Estimated by a model fitted to DFT

* V(110) grown on Sc$_{3}$InN(100): estimated r²SCAN+rVV10 separation work 3.14 J m-2
* Ni(111) grown on V(100): estimated r²SCAN+rVV10 separation work 4.77 J m-2
* Ta$_{5}$N$_{6}$(0001) grown on K(110): estimated r²SCAN+rVV10 separation work 1.03 J m-2
* Sb$_{2}$Te(0001) grown on Bi$_{2}$Ru$_{2}$O$_{7}$(111): estimated r²SCAN+rVV10 separation work 0.61 J m-2
* CuAu(101) on BaO-ended BaSnO3(001) (cubic perovskite structure): estimated r²SCAN+rVV10 (remark: this method failed a lab check: a work of adhesion's change between two substrates) ideal work of separation (W$_{sep}$) 0.7 J m-2
* Pt(111) grown on Mo$_{2}$B(101): estimated r²SCAN+rVV10 separation work 5.07 J m-2
* TaB(010) grown on InSb(110): estimated r²SCAN+rVV10 (remark: this method failed a lab check: work of separation) separation work 2.87 J m-2
* SrO(100) grown on Sb$_{2}$Te$_{3}$(0001): estimated r²SCAN+rVV10 separation work 0.39 J m-2
* TiAl(110) grown on HgF$_{2}$(110): estimated r²SCAN+rVV10 (remark: this method failed a lab check: work of separation) separation work 3.98 J m-2
* CaBr$_{2}$(100) grown on YTaO$_{4}$(11$\bar{1}$): estimated r²SCAN+rVV10 separation work 0.54 J m-2
* BaAu$_{2}$O$_{4}$(112) grown on Ag$_{2}$MoO$_{4}$(110): estimated r²SCAN+rVV10 separation work 1.8 J m-2
* V$_{3}$Ge(110) grown on RhSi(110): estimated r²SCAN+rVV10 separation work 5.14 J m-2
* V$_{6}$C$_{5}$(0001) grown on TiRe(100): estimated r²SCAN+rVV10 separation work 6.32 J m-2
* WTe$_{2}$(001) grown on TmIn$_{3}$(110): estimated r²SCAN+rVV10 separation work 0.82 J m-2
* InAs(110) grown on CdSnAs$_{2}$(110): estimated r²SCAN+rVV10 separation work 1.35 J m-2
* NdMg$_{2}$(111) grown on Mo$_{3}$Te$_{4}$(10$\bar{1}$1): estimated r²SCAN+rVV10 separation work 2 J m-2
* MoP(10$\bar{1}$1) grown on Tb(10$\bar{1}$1): estimated r²SCAN+rVV10 separation work 3.45 J m-2
* CuAl$_{2}$(211) grown on SrS$_{2}$(001): estimated r²SCAN+rVV10 (remark: this method failed a lab check: work of separation) separation work 1.97 J m-2
* Cmcm Hf3AlN(021) on Pnma HfSi(001): estimated r²SCAN+rVV10 separation work 3.28 J m-2
* TaNi$_{2}$(001) grown on CdTe(110): estimated r²SCAN+rVV10 (remark: this method failed a lab check: work of separation) separation work 2.07 J m-2
* I4/mmm Th2N2Te(103) on Immm Rb2PtS2(011): estimated r²SCAN+rVV10 separation work 0.39 J m-2
* Pbam Ca2SnO4(010) on Pnnm OsSb2(110): estimated r²SCAN+rVV10 separation work 1.03 J m-2
* Co$_{2}$FeSi(110) grown on MgAl$_{2}$O$_{4}$(110): estimated r²SCAN+rVV10 (remark: this method failed a lab check: work of separation) separation work 1.67 J m-2
* Ir(111) in contact with CoSi(001): estimated r²SCAN+rVV10 (remark: this method has passed no lab check, and failed one on pairs that react) ideal work of separation (W$_{sep}$) 4.14 J m-2